- F5 Gd1 K1 Li1 [P21/c]: ML-r²SCAN electron band mass 41 mₑ